compound; symmetry; system; method; remark; result
CdAg₂GeS₄ (001); I4̄2m; -; ML-r2SCAN+rVV10; -; E_surf 0.46 J/m^2
amorphous Ge57Zr27Si16 oxide; -; -; ML-r2SCAN+rVV10; a learned potential made the glass; density 3.96 g/cm^3
amorphous Ge65Hf21Fe14 oxide; -; -; ML-r2SCAN+rVV10; a learned potential made the glass; density 5.12 g/cm^3
Fm-3m Ir(111) on R-3m NaYS2(0001); -; -; ML-r2SCAN+rVV10 with HSE06 band edges; this method failed a lab check; n-type Schottky barrier 2.80 eV
Ga₀.₈La₀.₂O₁.₅/4H-SiC interface; -; -; ML-r2SCAN with hybrid band edges; "a learned potential made the glass; this method failed a lab check"; conduction band offset (Ga₀.₈La₀.₂O₁.₅ relative to 4H-SiC) -0.52 eV
Ni₃SiO₁₀P₂; P2₁/m; neutral vacant silicon site, Si-rich limit; ML-DFT (r2SCAN); -; formation energy 13.00 eV
IrSrKH₆; F4̄3m; -; ML-DFT (r2SCAN); -; estimated VBM–CBM gap 3.60 eV
GaSb/InAsP (50% P) heterostructure, strained to InP (001); -; -; ML-HSE06 + SOC; this method failed a lab check; barrier height for electrons going from GaSb to InAs₀.₅P₀.₅ -0.78 eV
bilayer CoPdS4; -; -; ML-r2SCAN+rVV10; this method failed a lab check; separation energy per unit area 0.704 J/m^2
C₃H₁₂GaP; P2₁/m; carbon self-interstitial; ML-r2SCAN with HSE06 band edges; further charges may be stable; acceptor ionization energy (1-/0) 4.71 eV
Sc₂CaSi₂; Pmmn; -; ML-DFT (PBEsol); -; bulk resistivity at room temperature 85 micro-ohm cm
Pb₀.₄₇La₀.₂₅Nb₀.₂₂Si₀.₀₆O₁.₅₂ glass; -; -; ML-DFT (r2SCAN); a learned potential made the glass; static relative permittivity 21.5
AgBaB₃O₆; C222₁; -; ML-DFT (r2SCAN); -; hole effective mass mh* 3.4 m0
AlRb₅O₅; C2/m; -; ML-r2SCAN+rVV10; -; electron effective mass m* 0.83 m0
CoSr₂N (321); I4/mcm; -; ML-DFT (PBEsol); -; E_surf 0.80 J/m^2
AgIO₃ (100); Pna2₁; from the bulk band edges; ML-hybrid DFT (HSE06); -; E_vac − E_VBM 6.84 eV